| Formula | Theory | Remark | E [GPa] |
|---|---|---|---|
| amorphous Ti0.45Sc0.39Ta0.16O1.885 | ML-r2SCAN+rVV10 | a learned potential made the glass | 124 |
| amorphous Zr0.94Hf0.06O2 | ML-r2SCAN+rVV10 | a learned potential made the glass | 141 |
| amorphous Hf0.51Ti0.28Sr0.21O1.79 | ML-r2SCAN+rVV10 | a learned potential made the glass | 110 |
| amorphous La76Si12N8O4 at 2.592 g/cm³ | ML-r2SCAN+rVV10 | a learned potential made the glass | 53 |